According to ML-r²SCAN+rVV10, Lu2SiBr2 (space group R-3m) has a hole mass of 0.90 m0.

At the ML-r²SCAN with HSE06 band edges level, F incorporated on the Se sublattice in Ba2B4Se13 (space group P2_1/c) (growth conditions most conducive to defect formation) (remark: further charges may be stable) shows a formation energy with the Fermi level at midgap of 0.99 eV.

According to ML-r²SCAN+rVV10 with HSE06 band edges, fluorite-type ThO2(111) with an In(101) overlayer has an n-type Schottky barrier of 2.20 eV.

At the ML-r²SCAN with HSE06 band edges level, Au3In on GaSb(110) (remark: this method failed a lab check) shows an n-type Schottky barrier of 0.48 eV.

According to ML-r²SCAN+rVV10, MnCuMgP2 (space group C2/m) has an estimated band gap of 0.00 eV.

At the ML-r²SCAN and r²SCAN+rVV10 level, FrK5Cl6 (space group C2/m) shows a static dielectric constant ε0 of 5.25.

At the ML-r²SCAN+rVV10 level, the (310) surface of La5CTe4 (space group I4/m) shows a surface energy σ of 0.59 J/m^2.

At the ML-r²SCAN+rVV10 level, the (101) face of BeSiSb2 (space group I-42d) (from the bulk band edges) shows an ionization potential of 4.45 eV.